Predictions of a model fitted to DFT for real and hypothetical materials:

[ML-DFT-r2SCAN] amorphous (GeO2)0.895(Sc2O3)0.061(Y2O3)0.044 (remark: a learned potential made the glass): estimated E_gap (incl. tail states) = 3.7 eV
[ML-DFT-HSE06] amorphous Se49Y31Sc20 oxide (remark: a learned potential made the glass): estimated E_gap (incl. tail states) = 4.7 eV
[ML-DFT-r2SCAN] amorphous S83Ti17 oxynitride with 12% N (remark: a learned potential made the glass): estimated E_gap (incl. tail states) = 2.2 eV
[ML-DFT-HSE06] amorphous (SiO2)0.564(TiO2)0.372(Sc2O3)0.064 (remark: a learned potential made the glass): estimated E_gap (incl. tail states) = 4.5 eV
[ML-DFT-r2SCAN] amorphous Sr0.51Si0.49O1.34N0.1 (remark: a learned potential made the glass): estimated E_gap (incl. tail states) = 3.6 eV
[ML-DFT-r2SCAN] amorphous (MgO)0.726(Al2O3)0.255(Ta2O5)0.019 (remark: a learned potential made the glass): estimated E_gap (incl. tail states) = 3.7 eV
[ML-DFT-HSE06] amorphous As44Sb17Te39 (at.%) (remark: a learned potential made the glass): estimated bandgap without tail states = 1.3 eV
[ML-DFT-r2SCAN] amorphous (Al2O3)0.673(Y2O3)0.145(SiO2)0.182 (remark: a learned potential made the glass): estimated E_gap (incl. tail states) = 4.3 eV
[ML-DFT-r2SCAN] amorphous Ga2O3–Y2O3 (80 mol% Ga2O3, 20 mol% Y2O3) (remark: a learned potential made the glass): estimated E_gap (incl. tail states) = 3.4 eV
[ML-DFT-HSE06] amorphous (Y2O3)0.303(SiO2)0.485(Sc2O3)0.129(Al2O3)0.083 (remark: a learned potential made the glass): estimated E_gap (incl. tail states) = 5.6 eV
[ML-r2SCAN+D3] amorphous Ga9Si16Se75 (at.%) (remark: a learned potential made the glass): estimated bandgap without tail states = 1.7 eV
[ML-DFT-HSE06] amorphous Ga10Ge42Si14S34 (at.%) (remark: a learned potential made the glass): estimated bandgap without tail states = 1.9 eV
[ML-DFT-r2SCAN] amorphous (SiO2)0.426(Y2O3)0.213(Sc2O3)0.206(TiO2)0.156 (remark: a learned potential made the glass): estimated E_gap (incl. tail states) = 3.5 eV
[ML-DFT-HSE06] amorphous lanthanum silicon titanium oxynitride (Si/(La+Si+Ti) = 0.32, Ti/(La+Si+Ti) = 0.11, N/(N+O) = 0.09) (remark: a learned potential made the glass): estimated E_gap (incl. tail states) = 4.4 eV
[ML-DFT-HSE06] amorphous Ge10As7Sb55Te28 (at.%) (remark: a learned potential made the glass): estimated bandgap without tail states = 1.2 eV
[ML-DFT-r2SCAN] amorphous Si0.7Mg0.3O0.98N0.48 (remark: a learned potential made the glass): estimated E_gap (incl. tail states) = 3.4 eV
[ML-DFT-HSE06] amorphous Pd58Sr32Si10 oxide (remark: a learned potential made the glass): estimated E_gap (incl. tail states) = 3.6 eV
[ML-DFT-HSE06] amorphous Sb43Al38Mg19 oxide (remark: a learned potential made the glass): estimated E_gap (incl. tail states) = 4.1 eV
[ML-DFT-HSE06] amorphous (Al2O3)0.573(SiO2)0.387(Sc2O3)0.04 (remark: a learned potential made the glass): estimated E_gap (incl. tail states) = 5.5 eV
[ML-DFT-HSE06] amorphous Si0.81Sr0.19O1.34N0.31 (remark: a learned potential made the glass): estimated E_gap (incl. tail states) = 4.5 eV
[ML-DFT-r2SCAN] amorphous Al0.56Si0.44O1.43N0.19 (remark: a learned potential made the glass): estimated E_gap (incl. tail states) = 3.7 eV
[ML-r2SCAN+D3] amorphous Al20As28Se52 (at.%) (remark: a learned potential made the glass): estimated bandgap without tail states = 1.8 eV
[ML-DFT-HSE06] amorphous Sb77La16Mg7 oxide (remark: a learned potential made the glass): estimated E_gap (incl. tail states) = 3.8 eV
[ML-DFT-r2SCAN] amorphous Si79Sr21 oxynitride with 17% N (remark: a learned potential made the glass): estimated E_gap (incl. tail states) = 3.6 eV
[ML-DFT-r2SCAN] amorphous Si79Al21 oxynitride with 22% N (remark: a learned potential made the glass): estimated E_gap (incl. tail states) = 4.0 eV
[ML-r2SCAN+D3] amorphous As57Sb14S29 (at.%) (remark: a learned potential made the glass): estimated bandgap without tail states = 1.4 eV
[ML-r2SCAN+D3] amorphous As15Ge24Ga4S47Te10 (remark: a learned potential made the glass): estimated bandgap without tail states = 1.7 eV
[ML-DFT-HSE06] amorphous (SiO2)0.985(Ta2O5)0.015 (remark: a learned potential made the glass): estimated E_gap (incl. tail states) = 6.3 eV
[ML-DFT-r2SCAN] amorphous Mg0.62Si0.24Ti0.14O0.82N0.37 (remark: a learned potential made the glass): estimated E_gap (incl. tail states) = 2.6 eV
[ML-DFT-HSE06] amorphous Si0.53La0.43Y0.04O1.61N0.1 (remark: a learned potential made the glass): estimated E_gap (incl. tail states) = 5.1 eV
[ML-DFT-r2SCAN] amorphous (MgO)0.83(Ga2O3)0.17 (remark: a learned potential made the glass): estimated E_gap (incl. tail states) = 3.2 eV
[ML-DFT-r2SCAN] amorphous (Al2O3)0.806(SiO2)0.148(Sc2O3)0.046 (remark: a learned potential made the glass): estimated E_gap (incl. tail states) = 4.2 eV